A fitted model's guesses for possibly hypothetical materials (not first-principles results):

Crystal  Space group  Theory  Electronic part of the polarisability (αel) [Å³ per formula unit]
Cs₂K₃F₅  R3m  ML-hybrid DFT (HSE06)  14.3
LaNbTeO₅(TeO₃)  Pca2₁  ML-hybrid DFT (HSE06)  21.6
Cu2MgSiSe2S2  Fmm2  ML-hybrid DFT (HSE06)  24.2
BaCdTe₂  I4/mcm  ML-DFT (r2SCAN)  22.3